CCo4Ge3PuTh (P1) by ML-r2SCAN => enthalpy of formation -0.40 eV/atom
Sc2SnTaN5 (C2/m) by ML-r2SCAN => enthalpy of formation -1.26 eV/atom
MoTc3Ti4 (Pmmm) by ML-r2SCAN => shear modulus G 52 GPa
Ti31Mn2Au2C16 (R3m), (11-20) surface by ML-r2SCAN => vacuum work function 3.42 eV
AsPS2Y4 (P2/m) by ML-r²SCAN+rVV10 => shear modulus G 61 GPa
Pm-3m YbPd (111) contact on I4_1/amd CaCrO4 (100) by ML-r²SCAN+rVV10 with HSE06 band edges (remark: this method failed a lab check) => electron injection barrier 0.23 eV
Sr9YCr11O19 (I4mm) by ML-r²SCAN0 => enthalpy of formation -2.48 eV/atom
a-ZrO2 with a crystalline Rh3Ru metal gate by ML-r2SCAN (remark: a learned potential made the glass) => unrelaxed work of separation 1.48 J m⁻²
Zn0.0625Cd0.9375Se/In0.375Al0.5Ga0.125As on ZnTe(001) by ML-HSE06 + SOC (remark: this method failed a lab check) => conduction-band offset (In0.375Al0.5Ga0.125As minus Zn0.0625Cd0.9375Se) 0.42 eV
film of P-3m1 HfS2 (0001) on Pnma LaGaO3 (100) by ML-r²SCAN+rVV10 (remark: this method failed a lab check) => work of separation 0.40 J m⁻²
amorphous Ni41Zr41Hf18 (at.%) by ML-r2SCAN (remark: a learned potential made the glass) => energy of formation from the elements -0.26 eV/atom
S2MgCrRe2B6P12 (Cmc21) by ML-r2SCAN => isotopically pure average lattice thermal conductivity at room temperature (r2SCAN, BTE) 30.0 W/mK
CaIn2Se4 (Cccm), Li on Ca's site by ML-DD-RSH-CAM (remark: further charges may be stable) => acceptor ionization energy (0/-) 0.33 eV
a-ZrO2 with a Ni3Al metal gate by ML-r2SCAN (remark: a learned potential made the glass) => unrelaxed work of separation 2.04 J m⁻²
F4H2KRb (I422) by ML-r2SCAN => m_e* 0.54 mₑ
Mn3N12Zr8 (Cmmm) by ML-r²SCAN, quasi-harmonic to first order => α_V/3 at room temperature (r2SCAN) 7.5 ppm/K
GdSi2/AlGaN2 (0001) metal-semiconductor junction by ML-r2SCAN => interface energy E_int 0.49 J m⁻²
Fe14LaMg4RhTi2 (100) surface (Im-3m) by ML-r2SCAN => vacuum work function 3.56 eV
amorphous Hf0.72Mg0.2Al0.08O1.258N0.334 by ML-r²SCAN+rVV10 (remark: a learned potential made the glass) => energy of formation from the elements -3.12 eV/atom
monolayer Sb2Te3 on Hf(10-10) by ML-r²SCAN+rVV10 with HSE06 band edges (remark: this method failed a lab check) => electron injection barrier -0.01 eV
Fe4Li3Ti (I4/mmm) by ML-r2SCAN => enthalpy of formation 0.17 eV/atom
BeHgS2Te8Zn2 (P-42m) by ML-HSE06 => predicted electronic band gap 0.92 eV
NaP2S6Sc (Cmm2), V(P) defect by ML-r²SCAN+rVV10 with HSE06 band edges (remark: further charges may be stable) => (+/0) charge transition level above the VBM 1.69 eV
N12OP6Zn4 (I-43m), T/K = 300 by ML-r2SCAN => lattice thermal conductivity without isotope scattering 30.6 W/mK